Machine-learning estimates, not calculations

At the surrogate r2SCAN+rVV10 level, RuSi(110) (P2₁3) on a MgF₂(110) (P4₂/mnm) substrate shows an interfacial work of separation of 0.6 J/m2.
According to surrogate r2SCAN+rVV10, Cmc21 WP2(021) on P63/mmc Mg(10-11) has an interfacial work of separation of 2 J/m2.
At the surrogate r2SCAN+rVV10 level, LaZn₅(101̄0) (P6/mmm) on a CdGeAs₂(110) (I4̄2d) substrate (remark: this method failed a lab check: work of separation) shows an interfacial work of separation of 2 J/m2.
At the surrogate r2SCAN+rVV10 level, NiSb(101̄1) (P6₃/mmc) on a LuMg(110) (Pm3̄m) substrate shows an interfacial work of separation of 3 J/m2.
At the surrogate r2SCAN+rVV10 level, Cr(110) in contact with PtSi(210) (remark: this method has passed no lab check, and failed one on pairs that react) shows an interfacial work of separation of 3.3 J/m2.
At the surrogate r2SCAN+rVV10 level, FeGa₃(001) (P4₂/mnm) on a BaO(100) (Fm3̄m) substrate shows an interfacial work of separation of 1.1 J/m2.
At the surrogate r2SCAN+rVV10 level, ScSe(100) (Fm3̄m) on a Si₃N₄(101̄0) (P6₃/m) substrate (remark: this method failed a lab check: work of separation) shows an interfacial work of separation of 2.5 J/m2.
At the surrogate r2SCAN+rVV10 level, Fe₃Si(110) (Fm3̄m) on a TlCl(110) (Pm3̄m) substrate (remark: this method failed a lab check: work of separation) shows an interfacial work of separation of 0.9 J/m2.
According to surrogate r2SCAN+rVV10, TiSi₂(001) (Fddd) on a MoTe₂(0001) (P6₃/mmc) substrate (remark: this method failed a lab check: work of separation) has an interfacial work of separation of 0.7 J/m2.
According to surrogate r2SCAN+rVV10, La(111) in contact with baddeleyite-structured HfO₂(001) (remark: this method failed a lab check: a work of adhesion's change between two substrates) has an interfacial work of separation of 2 J/m2.
According to surrogate r2SCAN+rVV10, HfW₂(111) (Fd3̄m) on a Pt₃Ge(101) (I4/mcm) substrate has an interfacial work of separation of 5.7 J/m2.
At the surrogate r2SCAN+rVV10 level, TiPtSn(110) (F4̄3m) on a LiB₃O₅(100) (Pna2₁) substrate shows an interfacial work of separation of 1 J/m2.
At the surrogate r2SCAN+rVV10 level, Bi(0001) (R3̄m) on a Sb₂S₃(100) (Pnma) substrate (remark: this method failed a lab check: work of separation) shows an interfacial work of separation of 0.3 J/m2.
At the surrogate r2SCAN+rVV10 level, Si(111) (Fd3̄m) on a BaAu₂P₄(001) (Fddd) substrate shows an interfacial work of separation of 2.1 J/m2.
At the surrogate r2SCAN+rVV10 level, ScGe(010) (Cmcm) on a SrMoO₄(001) (I4₁/a) substrate (remark: this method failed a lab check: work of separation) shows an interfacial work of separation of 1.4 J/m2.
According to surrogate r2SCAN+rVV10, F-43m ScPdSb(100) on I4/mcm SrS2(001) has an interfacial work of separation of 2.5 J/m2.
At the surrogate r2SCAN+rVV10 level, Fm-3m LiBr(110) on P-4m2 CdZnTe2(100) [zincblende (110)] shows an interfacial work of separation of 0.2 J/m2.
At the surrogate r2SCAN+rVV10 level, R-3c Ni3C(10-14) on Cc Ga2Se3(010) (remark: this method failed a lab check: work of separation) shows an interfacial work of separation of 2.2 J/m2.
According to surrogate r2SCAN+rVV10, Y₂BiO₂(001) (I4/mmm) on a MgAl₂Se₄(0001) (R3̄m) substrate (remark: this method failed a lab check: work of separation) has an interfacial work of separation of 0.9 J/m2.
At the surrogate r2SCAN+rVV10 level, MoO₂(010) (P2₁/c) on a CaAg(010) (Cmcm) substrate shows an interfacial work of separation of 2.1 J/m2.
According to surrogate r2SCAN+rVV10, OsAl₂(101) (I4/mmm) on a KCl(110) (Fm3̄m) substrate has an interfacial work of separation of 0.6 J/m2.
At the surrogate r2SCAN+rVV10 level, C(0001) (P6₃/mmc) on a NiSb(101̄0) (P6₃/mmc) substrate shows an interfacial work of separation of 0.3 J/m2.
According to surrogate r2SCAN+rVV10, Au(111) in contact with MoB(110) (remark: this method has passed no lab check, and failed one on pairs that react) has an interfacial work of separation of 2.6 J/m2.
According to surrogate r2SCAN+rVV10, Ni₃Si(100) (Pm3̄m) on a Zr₉S₂(001) (I4₁/amd) substrate has an interfacial work of separation of 4.6 J/m2.
According to surrogate r2SCAN+rVV10, Fm-3m TaN(100) on I41/amd YPO4(110) (remark: this method failed a lab check: work of separation) has an interfacial work of separation of 1.1 J/m2.
At the surrogate r2SCAN+rVV10 level, Pt(110) (Fm3̄m) on a RhTe(101̄1) (P6₃/mmc) substrate shows an interfacial work of separation of 3 J/m2.
At the surrogate r2SCAN+rVV10 level, Rh(111) on OsO2(110) (rutile structure) (remark: this method has passed no lab check, and failed one on pairs that react) shows an interfacial work of separation of 2.3 J/m2.
According to surrogate r2SCAN+rVV10, YPt₃(100) (Pm3̄m) on a Co₂FeAl(100) (Fm3̄m) substrate has an interfacial work of separation of 5.4 J/m2.
At the surrogate r2SCAN+rVV10 level, I41/a CaZnF4(001) on Pna21 ZnGeN2(010) shows an interfacial work of separation of 2 J/m2.
At the surrogate r2SCAN+rVV10 level, MgV₂O₆(001) (C2/m) on a Cs₂HgO₂(101) (I4/mmm) substrate shows an interfacial work of separation of 0.2 J/m2.
At the surrogate r2SCAN+rVV10 level, NaLuS₂(101̄4) (R3̄m) on a CaSnO₃(001) (Pnma) substrate shows an interfacial work of separation of 0.9 J/m2.
At the surrogate r2SCAN+rVV10 level, P42/mnm MgH2(110) on P4/mmm K2PtCl4(100) shows an interfacial work of separation of 0.1 J/m2.